Rough figures, taken from calculations and perturbed at random.

Approximate HSE predicts the binding energy of the complex for Fe_Ga¹⁻ + P_N⁰ -> (Fe_Ga–P_N)¹⁻ (positive means attraction) for Fe on Ga's site next to P on N's site in wurtzite GaN (P63mc) to be 0.12 eV.
Approximate HSE puts the binding energy of the complex for As_Si¹⁺ + Pt_Si¹⁻ + e⁻ -> (As_Si–Pt_Si)¹⁻ (positive means attraction) for a platinum–arsenic defect pair (Pt_Si–As_Si) in silicon at 1.13 eV.
In this work, the binding energy of the complex for Ti_Ga¹⁺ + Zn_Ga¹⁺ -> (Ti_Ga–Zn_Ga)²⁺ (positive means attraction) for a zinc–titanium defect pair (Zn_Ga–Ti_Ga) in monoclinic gallium oxide at the approximate r²SCAN level is -0.17 eV.
Density functional theory with approximate HSE puts the binding energy of the complex for p-type limit, E_F = E_v (positive means attraction) for a hydrogen–scandium defect pair (Hᵢ–Sc_Ga) in gallium nitride at 0.82 eV.
For the binding energy of the complex for Li_Al¹⁻ + V_N¹⁺ -> (Li_Al–V_N)⁰ (positive means attraction) of a vacancy–lithium defect pair (V_N–Li_Al) in aluminum nitride, approximate r²SCAN yields 2.7 eV.
For a hafnium–aluminum defect pair (Hf_La–Al_La) in hexagonal lanthanum oxide (P-3m1), we find the approximate HSE binding energy of the complex for E_F = E_v + E_g/2 (positive means attraction) to be 0.19 eV.
In the approximate PBE0 description of a zirconium–calcium defect pair (Zr_Al–Ca_Al) in corundum (alumina), the binding energy of the complex for Ca_Al¹⁻ + Zr_Al¹⁺ -> (Ca_Al–Zr_Al)⁰ (positive means attraction) is about 0.37 eV.
Result for a scandium–cadmium defect pair (Sc_Ga–Cd_Ga) in gallium nitride, approximate r²SCAN level, binding energy of the complex for Cd_Ga¹⁻ + Sc_Ga⁰ -> (Cd_Ga–Sc_Ga)¹⁻ (positive means attraction): 0.0 eV.
Within approximate PBE0, the binding energy of the complex for Nb_Zr⁰ + Hᵢ¹⁻ -> (Nb_Zr–Hᵢ)¹⁻ (positive means attraction) for a hydrogen–niobium defect pair (Hᵢ–Nb_Zr) in monoclinic zirconia (P2₁/c) comes to about 0.38 eV.
For a tungsten–nitrogen defect pair (W_Hf–N_O) in monoclinic ordered Hf₀.₅Zr₀.₅O₂ (Pc, ordered alloy structure) (remark: a level of N_O–W_Hf may be missing), the binding energy of the complex for N_O¹⁻ + W_Hf²⁺ -> (N_O–W_Hf)¹⁺ (positive means attraction) expected from approximate PBE0 is 1.4 eV.
The approximate HSE prediction for the binding energy of the complex for N_O¹⁻ + V_O²⁺ -> (N_O–V_O)¹⁺ (positive means attraction) of a vacancy–nitrogen defect pair (V_O–N_O) in rhombohedral perovskite lanthanum aluminate is 0.63 eV.
For a system consisting of a fluorine–aluminum defect pair (F_O–Al_Ge) in α-quartz germanium dioxide, the approximate HSE binding energy of the complex for Al_Ge¹⁻ + F_O¹⁺ -> (Al_Ge–F_O)⁰ (positive means attraction) is about 1.49 eV.
The approximate PBE0 functional places the binding energy of the complex for Y_Al⁰ + Hᵢ¹⁺ -> (Y_Al–Hᵢ)¹⁺ (positive means attraction) for a hydrogen–yttrium defect pair (Hᵢ–Y_Al) in aluminum nitride at 1.08 eV.
The table lists the approximate HSE binding energy of the complex for n-type limit, E_F = E_c (positive means attraction) for a fluorine–fluorine defect pair (F_O–F_O) in α-quartz silica (P3₂21) as about -0.8 eV.
As for an oxygen–selenium defect pair (Oᵢ–Se_Si) in silicon, the binding energy of the complex for p-type limit, E_F = E_v (positive means attraction) with approximate HSE comes out at 0.00 eV.
